Calculated results with some random noise added

monoclinic HfO2 (P21/c), one Sc atom in place of a host Hf atom immediately neighbouring one Y atom in place of a host Hf atom | approximate HSE06 (remark: the host may rearrange around Sc_Hf–Y_Hf(+1)) | transition level above valence band (+1/0) 0.64 eV